# Surrogate-model predictions for possibly hypothetical materials

compound, symmetry, system, method, remark, result
Sc₄Rh₂CuIn, #166, -, ML-DFT-r2SCAN, -, DOS(EF) (with SOC) 0.574 per eV per atom
Sr₆CoRu₂O₁₂, #12, -, ML-r2SCAN+U, -, vibrational Helmholtz free energy at 200 K 39.9 meV atom⁻¹
SeOs₂O₆, #15, -, ML-r2SCAN+rVV10, -, net magnetic moment μ 0.000 μB/atom
SrBe2N2, I4/mmm, -, ML-DFT-r2SCAN, -, E-modulus 173 GPa
Gd₂Sc₆SiMo₂O₁₇, #2, -, ML-DFT-r2SCAN, -, largest phonon band gap 23 cm-1
Sn5F12, P21/c, -, ML-r2SCAN+SOC, -, linear-in-k valence-band spin-splitting parameter 0.0000 eV Å
Nd₅S₂O₁₂, #31, at 300 K, ML-r2SCAN+U, -, four-phonon share of heat-carrying phonon scattering in per cent 10.0
BeSi7Bi6O24, P-1, -, ML-DFT-r2SCAN, -, cohesive energy Ec including the spin-orbit interaction 5.31 eV atom⁻¹
EuB₅O₇F₃, #36, -, ML-r2SCAN shifted to the HSE06 gap, -, 589 nm refractive index 1.53
YSc2Ge2, I4/mmm, "neutral Ge vacancy, Ge-rich", ML-DFT-r2SCAN, -, unrelaxed defect formation energy 3.24 eV
CuAu(101) on LaGaO3(120) (orthorhombic perovskite structure), -, -, ML-r2SCAN+rVV10, this method failed a lab check, wetting angle 107 °
Au(001)/OsB₂(110), -, -, ML-r2SCAN+rVV10, this method failed a lab check, work of adhesion Wad (at most 2γ_metal) 2.78 J/m2